amorphous Si₂₃.₉La₆.₇Y₄.₆O₆₄.₈ was studied in ML-HSE06 (remark: a learned potential made the glass), where its predicted E_g including tail states equals 5.84 eV.
Within ML-r2SCAN, amorphous Ta–Si–La–O–N (15 at.% Ta, 12.1 at.% Si, 9.5 at.% La, 38 at.% O and 25.3 at.% N) (remark: a learned potential made the glass) is found to have a predicted E_g including tail states of 2.72 eV.
Within ML-HSE06, amorphous As60Y40 oxide (remark: a learned potential made the glass) is found to have a predicted E_g including tail states of 4.78 eV.
amorphous GeAsSe (atomic ratio Ge:As:Se = 31:17:52) was studied in ML-r2SCAN+D3 (remark: a learned potential made the glass), where its predicted bandgap energy with band tails omitted equals 1.52 eV.
amorphous AsSbSe (atomic ratio As:Sb:Se = 55:16:29) was studied in ML-r2SCAN+D3 (remark: a learned potential made the glass), where its predicted bandgap energy with band tails omitted equals 1.35 eV.
amorphous Sr–Si–Sc–O–N (21.3 at.% Sr, 13.5 at.% Si, 8.7 at.% Sc, 46.9 at.% O and 9.6 at.% N) was studied in ML-HSE06 (remark: a learned potential made the glass), where its predicted E_g including tail states equals 3.86 eV.
Within ML-HSE06, amorphous Si–Mg–O–N (32.8 at.% Si, 3.2 at.% Mg, 54.4 at.% O and 9.6 at.% N) (remark: a learned potential made the glass) is found to have a predicted E_g including tail states of 4.97 eV.
Within ML-HSE06, amorphous Ge₃₀.₅Sc₃.₄O₆₆.₁ (remark: a learned potential made the glass) is found to have a predicted E_g including tail states of 4.76 eV.
Within ML-r2SCAN+D3, amorphous GeS (atomic ratio Ge:S = 26:74) (remark: a learned potential made the glass) is found to have a predicted bandgap energy with band tails omitted of 2.44 eV.
Within ML-HSE06, amorphous GeTeSe (atomic ratio Ge:Te:Se = 19:40:41) (remark: a learned potential made the glass) is found to have a predicted bandgap energy with band tails omitted of 1.70 eV.
amorphous Si₂₃La₁₁.₃Y₁.₁O₆₄.₆ was studied in ML-r2SCAN (remark: a learned potential made the glass), where its predicted E_g including tail states equals 4.56 eV.
amorphous Si–Ta–Y–O–N (25.4 at.% Si, 8.9 at.% Ta, 1.4 at.% Y, 42.4 at.% O and 21.9 at.% N) was studied in ML-r2SCAN (remark: a learned potential made the glass), where its predicted E_g including tail states equals 2.47 eV.
amorphous SiSeS (atomic ratio Si:Se:S = 28:53:19) was studied in ML-r2SCAN+D3 (remark: a learned potential made the glass), where its predicted bandgap energy with band tails omitted equals 2.50 eV.
Within ML-HSE06, amorphous Ge₂₇.₉Sc₆.₅O₆₅.₆ (remark: a learned potential made the glass) is found to have a predicted E_g including tail states of 4.73 eV.
amorphous GeAsSbS (atomic ratio Ge:As:Sb:S = 18:15:5:62) was studied in ML-HSE06 (remark: a learned potential made the glass), where its predicted bandgap energy with band tails omitted equals 2.87 eV.
Within ML-r2SCAN, amorphous Si81Ti19 oxide (remark: a learned potential made the glass) is found to have a predicted E_g including tail states of 3.82 eV.
amorphous Al₂₀.₈Y₆Ti₆Si₄.₉O₆₂.₂ was studied in ML-HSE06 (remark: a learned potential made the glass), where its predicted E_g including tail states equals 4.64 eV.
Within ML-r2SCAN+D3, amorphous GeSiSeS (atomic ratio Ge:Si:Se:S = 31:23:16:30) (remark: a learned potential made the glass) is found to have a predicted bandgap energy with band tails omitted of 1.64 eV.
amorphous Ge47Sb17S36 was studied in ML-r2SCAN+D3 (remark: a learned potential made the glass), where its predicted bandgap energy with band tails omitted equals 1.24 eV.
Within ML-HSE06, amorphous Si–Al–O–N (25.8 at.% Si, 10.5 at.% Al, 56 at.% O and 7.6 at.% N) (remark: a learned potential made the glass) is found to have a predicted E_g including tail states of 5.09 eV.
amorphous As50Al50 oxynitride with 32% N was studied in ML-HSE06 (remark: a learned potential made the glass), where its predicted E_g including tail states equals 3.61 eV.
amorphous Al35Sr31As26Ti8 oxide was studied in ML-HSE06 (remark: a learned potential made the glass), where its predicted E_g including tail states equals 4.92 eV.
Within ML-r2SCAN, amorphous Al58Mg24Si18 oxide (remark: a learned potential made the glass) is found to have a predicted E_g including tail states of 4.05 eV.
Within ML-HSE06, amorphous GaGeSiS (atomic ratio Ga:Ge:Si:S = 14:34:23:29) (remark: a learned potential made the glass) is found to have a predicted bandgap energy with band tails omitted of 1.89 eV.